2L-LiBrO3; ML-r²SCAN+rVV10 (remark: this method failed a lab check); work of separation W_sep 0.334 J m-2